Task: estimate the ML-r2SCAN result for Sm3WS6(BS3) [P6_3, #173].
Answer: compression modulus 58 GPa

Task: estimate the ML-r2SCAN result for Y8Al16V4P9Au3 [R3m, #160].
Answer: compression modulus 102 GPa

Q: What does ML-r2SCAN give for Li2Ni2Ru2O9 [P-3c1, #165]?
A: The compression modulus is 138 GPa.

Task: estimate the ML-r2SCAN result for MgPt2Zn2Ga2 [R-3m, #166].
Answer: compression modulus 119 GPa

Q: What does ML-r²SCAN+rVV10 give for Bi2S3F [Amm2, #38]?
A: The compression modulus is 50.9 GPa.

Q: What does ML-r2SCAN give for Ti2GaGeC [P2_1/m, #11]?
A: The compression modulus is 138 GPa.

Q: What does ML-r²SCAN+rVV10 give for P4H14Cl4VN2 [P2_1/c, #14]?
A: The compression modulus is 15.5 GPa.

Q: What does ML-r2SCAN give for Ba3RhZn3 [C2/m, #12]?
A: The compression modulus is 24.9 GPa.